Pt2SnS6 (C2/m), at 300 K
functional: ML-r2SCAN+rVV10
median group velocity of heat-carrying phonons: 2.92 km/s

Sr₅MgSe₆ (C2/m), at 300 K
functional: ML-r2SCAN+rVV10
median group velocity of heat-carrying phonons: 2.17 km/s

Ca₃AlO₄F (I4/mcm), at 300 K
functional: ML-r2SCAN
median group velocity of heat-carrying phonons: 3.28 km/s

ThAg₂As₂ (P-3m1), at 300 K
functional: ML-r2SCAN
median group velocity of heat-carrying phonons: 1.74 km/s

PdF (Fm-3m), at 300 K
functional: ML-r2SCAN
median group velocity of heat-carrying phonons: 2.31 km/s

BiF₄ (C2/c), at 300 K
functional: ML-r2SCAN+U+rVV10
median group velocity of heat-carrying phonons: 1.61 km/s

BaVF₄ (I4₁md), at 300 K
functional: ML-r2SCAN+U
median group velocity of heat-carrying phonons: 2.10 km/s

LiMgBr3 (P63/mmc), at 300 K
functional: ML-r2SCAN+rVV10
median group velocity of heat-carrying phonons: 2.01 km/s

SrNiN₃ (C2/m), at 300 K
functional: ML-r2SCAN
median group velocity of heat-carrying phonons: 2.37 km/s

Bi₄Te₃S₃ (Cm), at 300 K
functional: ML-r2SCAN+rVV10
median group velocity of heat-carrying phonons: 1.39 km/s

RbSeO₂F (P2₁/m), at 300 K
functional: ML-r2SCAN
median group velocity of heat-carrying phonons: 1.67 km/s

Be₂Pb₂SSe₃ (C2), at 300 K
functional: ML-r2SCAN+rVV10
median group velocity of heat-carrying phonons: 1.52 km/s

La₂MnCoAs₂O₂ (P-4m2), at 300 K
functional: ML-r2SCAN
median group velocity of heat-carrying phonons: 2.32 km/s

CsLa₅S₈ (C2/m), at 300 K
functional: ML-r2SCAN
median group velocity of heat-carrying phonons: 1.87 km/s

Cs₃SbO₃ (P2₁3), at 300 K
functional: ML-r2SCAN+rVV10
median group velocity of heat-carrying phonons: 1.29 km/s

Mn₂MoF₇ (Cc), at 300 K
functional: ML-r2SCAN+U
median group velocity of heat-carrying phonons: 2.22 km/s